Surrogate-model predictions

Compound	Space group	System	Theory	Remark	Result
alpha-quartz SiO2	P3221	Ga_O-N_O pair	estimated HSE06	-	binding energy (positive if they attract) (Ga_O(+2) + N_O(0) → Ga_O–N_O(+2)) 3.67 eV
zinc-blende ZnTe	-	complex of yttrium on the zinc site and an O_i interstitial	estimated HSE06	-	association energy for Y_Zn(-1) + O_i(0) → Y_Zn–O_i(-1) 0.36 eV
β-Ga2O3	-	Ta on Ga's site next to W on Ga's site	ML-predicted HSE06	shallow levels aren't counted	E(+3/+2) − E_VBM 2.81 eV
bulk hexagonal BN	-	complex of Sc on the B sublattice and Li substituting for B at nearest-neighbour separation	ML-HSE06	shallow levels aren't counted	ε(+1/0) above the valence band maximum 0.78 eV
Hf0.5Zr0.5O2 in hafnia's polar orthorhombic form, with Hf and Zr in alternate (001) planes	-	complex of carbon substituting for zirconium and antimony replacing a zirconium atom	ML-estimated HSE06	-	pair binding energy for a Fermi level at mid-gap 0.61 eV
zincite (ZnO)	-	Al on Zn's site next to Re on Zn's site	ML-predicted HSE06	shallow levels aren't counted	+4/+3 thermodynamic level (from VBM) 0.71 eV
HfO2	Pca21	nearest-neighbour configuration of Lu occupying one Hf site and a single C atom replacing O	estimated HSE06	shallow levels aren't counted	+3/+2 level relative to the VBM 3.01 eV
wurtzite AlN	-	La on Al's site next to Zn on Al's site	ML-predicted HSE06	shallow levels aren't counted	+1/0 level relative to the VBM 0.49 eV
4H-SiC	-	Sc substituting for Si and the Na_Si substitutional defect on neighbouring sites	ML-predicted HSE06	-	binding energy evaluated at the valence band's top 0.28 eV
Al2O3	-	Fe(Al) diffusing via V(Al) [-4], θ-phase	ML-predicted r2SCAN	-	hopping barrier for long-range diffusion 2.41 eV
cubic diamond (C)	-	Ge at a site normally held by C directly beside Hf on the C sublattice	ML-predicted HSE06	shallow levels aren't counted	ε(+1/0) above the valence band maximum 2.23 eV
anatase TiO2	-	substitutional Hf on the Ti sublattice beside substitutional Ca on the Ti sublattice	surrogate HSE06	shallow levels aren't counted	(+1/0) level measured from the valence band maximum 0.76 eV
GaSb	F-43m	Si migration by the vacancy mechanism, zinc-blende, on Ga's site, paired with a vacancy of Ga, charge +1	ML-r2SCAN	-	migration barrier 1.82 eV
2H-WS2	-	Ca on W's site next to N on S's site	ML-predicted HSE06	-	binding energy, neutral complex from neutral partners 0.77 eV
wurtzite GaN	-	Hf on Ga's site next to Sn on Ga's site	estimated HSE06	-	reaction energy gain for Hf_Ga(+1) + Sn_Ga(+1) + 2 e⁻ → Hf_Ga–Sn_Ga(0) -0.31 eV
bixbyite In2O3	-	Cl atom at an interstitial site beside a C interstitial	ML-predicted HSE06	-	binding energy for all-neutral constituents 0.81 eV
diamond-cubic Ge	Fd-3m	Te on Ge's site next to interstitial Li	estimated HSE06	-	binding energy of the +1 complex 0.06 eV
diamond cubic Si	-	extra Li atom between lattice sites and a single Te atom replacing Si side by side	ML-HSE06	shallow levels aren't counted	transition level below conduction band (+2/+1) 0.8 eV
rhombohedral LaAlO3	R-3c	Hf on the La site paired with interstitial vanadium	surrogate hybrid DFT (HSE06)	shallow levels aren't counted	transition level (4+/3+) above E_v 2.23 eV
zinc-blende GaAs	F-43m	Ba on Ga's site next to Zn on Ga's site	ML-HSE06	shallow levels aren't counted	thermodynamic +1/0 level above the valence band 0.04 eV
orthorhombic Si2N2O	-	Si monovacancy and a single Cu interstitial side by side	surrogate HSE06	-	charge-neutral pair binding energy 6.03 eV
YOF	R-3m	lanthanum migration by the vacancy mechanism, rhombohedral, on Y's site, paired with a vacancy of Y, charge -3	ML-estimated HSE06	-	long-range migration barrier 3.13 eV
SnO	P4/nmm	interstitial Si diffusion, tetragonal, charge -2	ML-r2SCAN	-	migration barrier 0.99 eV
rock-salt MgO	-	nearest-neighbor pair of interstitial nitrogen and scandium substituting for magnesium	ML-predicted HSE06	-	binding energy evaluated at mid-gap 0.95 eV
rutile SnO2	P42/mnm	Al_Sn-Si_Sn complex	ML-predicted HSE06	-	stabilization energy of the pair in Al_Sn(0) + Si_Sn(0) → Al_Sn–Si_Sn(0) 0.51 eV
cuprite Cu2O	-	F replacing an O atom next to interstitial Cr	ML-HSE06	-	pair binding energy (F_O(-1) + Cr_i(+1) → F_O–Cr_i(0)) 1.11 eV
HfSiO4	I41/amd	N hopping via vacancies, zircon-type, on O's site, paired with a vacancy of O, charge 0	estimated r2SCAN	-	migration barrier 3.27 eV
quartz-type GeO2	-	nearest-neighbor pair of Sc on the Ge site and P in place of one Ge atom	estimated HSE06	shallow levels aren't counted	ε(+2/+1) above the valence band maximum 0.31 eV
AlAs	F-43m	As-site Cl with an adjacent As vacancy in charge state -1, zinc-blende	ML-r2SCAN	-	energy barrier for diffusion (excluding formation) 2.77 eV
ZnS	-	substitutional Hf on the Zn sublattice diffusing with a Zn vacancy in the -2 charge state, zinc-blende	ML-r2SCAN	-	energy barrier for diffusion (excluding formation) 1.7 eV
Sc2O3	Ia-3	manganese migration by the interstitial mechanism, bixbyite, charge +1	ML-estimated r2SCAN	-	migration enthalpy 1.15 eV
cubic BAs	F-43m	C on As's site next to Ge on B's site	estimated HSE06	-	binding energy (positive if they attract) (Fermi level at mid-gap) 1 eV